ML estimates (not first-principles results):

* In₀.₁₈₇₅Al₀.₃₁₂₅Ga₀.₅As/In₀.₆₈₇₅Al₀.₃₁₂₅As₀.₇₅Sb₀.₂₅ heterostructure, (110) orientation, at the in-plane lattice constant of GaAs: ML-HSE06+SOC (remark: this method failed a lab check) conduction band offset Ec(In₀.₆₈₇₅Al₀.₃₁₂₅As₀.₇₅Sb₀.₂₅) − Ec(In₀.₁₈₇₅Al₀.₃₁₂₅Ga₀.₅As) -0.41 eV
* In0.1875Al0.8125As0.9375Sb0.0625/Al0.6875Ga0.3125As0.4375Sb0.5625 on InP(001): ML-HSE06+SOC (remark: this method failed a lab check) conduction band offset Ec(Al₀.₆₈₇₅Ga₀.₃₁₂₅As₀.₄₃₇₅Sb₀.₅₆₂₅) − Ec(In₀.₁₈₇₅Al₀.₈₁₂₅As₀.₉₃₇₅Sb₀.₀₆₂₅) 0.26 eV
* HgO/Al0.1875Ga0.8125N on ZnO(0001): ML-HSE06+SOC (remark: this method failed a lab check) conduction band offset Ec(Al₀.₁₈₇₅Ga₀.₈₁₂₅N) − Ec(HgO) 1.34 eV
* Si₀.₆₅₆₂₅Ge₀.₃₄₃₇₅/Si₀.₅₆₂₅Ge₀.₄₃₇₅ heterostructure, (001) orientation, at the in-plane lattice constant of Si₀.₇₅Ge₀.₂₅: ML-HSE06+SOC (remark: this method failed a lab check) conduction band offset Ec(Si₀.₅₆₂₅Ge₀.₄₃₇₅) − Ec(Si₀.₆₅₆₂₅Ge₀.₃₄₃₇₅) 0.05 eV
* In₀.₈₇₅Ga₀.₁₂₅As/In₀.₁₈₇₅Ga₀.₈₁₂₅As₀.₃₇₅Sb₀.₆₂₅ heterostructure, (001) orientation, at the in-plane lattice constant of InAs: ML-HSE06+SOC (remark: this method failed a lab check) conduction band offset Ec(In₀.₁₈₇₅Ga₀.₈₁₂₅As₀.₃₇₅Sb₀.₆₂₅) − Ec(In₀.₈₇₅Ga₀.₁₂₅As) 0.47 eV
* In₀.₃₇₅Al₀.₃₇₅Ga₀.₂₅N/Al₀.₂₅Ga₀.₇₅N heterostructure, (0001) orientation, at the in-plane lattice constant of ZnO: ML-HSE06+SOC (remark: this method failed a lab check) conduction band offset Ec(Al₀.₂₅Ga₀.₇₅N) − Ec(In₀.₃₇₅Al₀.₃₇₅Ga₀.₂₅N) 0.78 eV
* In₀.₅Al₀.₅As/Ge heterostructure, (001) orientation, at the in-plane lattice constant of GaAs: ML-HSE06+SOC (remark: this method failed a lab check) conduction band offset Ec(Ge) − Ec(In₀.₅Al₀.₅As) -0.12 eV
* In₀.₃₁₂₅Al₀.₃₁₂₅Ga₀.₃₇₅As₀.₃₁₂₅P₀.₆₈₇₅/AlP heterostructure, (110) orientation, at the in-plane lattice constant of Ge: ML-HSE06+SOC (remark: this method failed a lab check) conduction band offset Ec(AlP) − Ec(In₀.₃₁₂₅Al₀.₃₁₂₅Ga₀.₃₇₅As₀.₃₁₂₅P₀.₆₈₇₅) -0.44 eV
* HgSe/Mg0.25Cd0.75Se on InP(001): ML-HSE06+SOC (remark: this method failed a lab check) conduction band offset Ec(Mg₀.₂₅Cd₀.₇₅Se) − Ec(HgSe) 1.10 eV
* GaAs₀.₆₂₅Sb₀.₃₇₅/In₀.₆₂₅Ga₀.₃₇₅As₀.₆₂₅P₀.₃₇₅ heterostructure, (110) orientation, at the in-plane lattice constant of InP: ML-HSE06+SOC (remark: this method failed a lab check) conduction band offset Ec(In₀.₆₂₅Ga₀.₃₇₅As₀.₆₂₅P₀.₃₇₅) − Ec(GaAs₀.₆₂₅Sb₀.₃₇₅) -0.22 eV
* In₀.₃₁₂₅Ga₀.₆₈₇₅As/In₀.₂₅Al₀.₇₅As₀.₆₂₅Sb₀.₃₇₅ heterostructure, (110) orientation, at the in-plane lattice constant of Ge₀.₈₇₅Sn₀.₁₂₅: ML-HSE06+SOC (remark: this method failed a lab check) conduction band offset Ec(In₀.₂₅Al₀.₇₅As₀.₆₂₅Sb₀.₃₇₅) − Ec(In₀.₃₁₂₅Ga₀.₆₈₇₅As) 0.58 eV
* ZnS₀.₃₁₂₅Se₀.₆₈₇₅/AlAs₀.₆₈₇₅P₀.₀₆₂₅Sb₀.₂₅ heterostructure, (001) orientation, at the in-plane lattice constant of Zn₀.₄₃₇₅Mg₀.₅₆₂₅Se: ML-HSE06+SOC (remark: this method failed a lab check) conduction band offset Ec(AlAs₀.₆₈₇₅P₀.₀₆₂₅Sb₀.₂₅) − Ec(ZnS₀.₃₁₂₅Se₀.₆₈₇₅) 0.25 eV